Surrogate-model predictions

| Formula | Method | Remark | Result |
|---|---|---|---|
| Au(001)/V-terminated SrVO3(001) stack | estimated r2SCAN+rVV10 | this method has passed no lab check, and failed one on pairs that react | interface separation energy 1.03 J/m^2 |
| W2B(001) deposited on BaTe2(101) | estimated r2SCAN+rVV10 | this method failed a lab check: work of separation | work of separation per unit area 2.61 J/m^2 |
| TiAl3(101) deposited on InTe(110) | estimated r2SCAN+rVV10 | - | work of separation per unit area 1.79 J/m^2 |
| Cmcm ZrSi2(010) on P42/nmc HfO2(100) | estimated r2SCAN+rVV10 | this method failed a lab check: work of separation | work of separation per unit area 1.83 J/m^2 |
| TiB(001) deposited on Sb2Te(0001) | estimated r2SCAN+rVV10 | - | work of separation per unit area 1.97 J/m^2 |
| Mn5Ge3(10-10) deposited on Ge(110) | estimated r2SCAN+rVV10 | this method failed a lab check: work of separation | work of separation per unit area 1.99 J/m^2 |
| Ti2AlN(0001) deposited on 6H SiC(0001)B | estimated r2SCAN+rVV10 | this method failed a lab check: work of separation | work of separation per unit area 6.21 J/m^2 |
| La(111)/NbO(110) stack | estimated r2SCAN+rVV10 | this method has passed no lab check, and failed one on pairs that react | interface separation energy 3 J/m^2 |
| RbCaF3(100) deposited on RbLaS2(10-14) | estimated r2SCAN+rVV10 | - | work of separation per unit area 0.84 J/m^2 |
| MgPSe3(0001) deposited on Ge4As2Te7(0001) | estimated r2SCAN+rVV10 | - | work of separation per unit area 0.23 J/m^2 |
| CrB4(100) deposited on rhombohedral MoS2(0001) | estimated r2SCAN+rVV10 | this method failed a lab check: work of separation | work of separation per unit area 1.84 J/m^2 |
| SrF2(111) deposited on ZnSnP2(110) | estimated r2SCAN+rVV10 | - | work of separation per unit area 0.29 J/m^2 |